- AlB2-type YSi2 (10-11) covered by Sb (0001), fit 3: ML-r²SCAN+rVV10 (remark: this method failed a lab check) interfacial work of separation 0.59 J/m^2
- P-3m1 MgBr2(0001) on C2/m MgMoO4(010): ML-r²SCAN+rVV10 (remark: this method failed a lab check) interfacial work of separation 0.20 J/m^2
- InGaSb2 (100) [zincblende (110)] covered by NiAl (111): ML-r²SCAN+rVV10 (remark: this method failed a lab check) interfacial work of separation 2.06 J/m^2
- R-3m Ba3P2O8(0001) on F-43m CdS(110): ML-r²SCAN+rVV10 (remark: this method failed a lab check) interfacial work of separation 0.31 J/m^2
- Fm-3m RbCl(110) on Pnma YAlO3(001): ML-r²SCAN+rVV10 (remark: this method failed a lab check) interfacial work of separation 0.62 J/m^2
- hexagonal MoS2 (0001) covered by TaRu (110), fit 2: ML-r²SCAN+rVV10 (remark: this method failed a lab check) interfacial work of separation 1.71 J/m^2
- SrCO3 (001) covered by Ni2In3 (01-11): ML-r²SCAN+rVV10 (remark: this method failed a lab check) interfacial work of separation 0.52 J/m^2
- Pm-3m YZn(111) on P63/mmc WSe2(0001): ML-r²SCAN+rVV10 (remark: this method failed a lab check) interfacial work of separation 1.02 J/m^2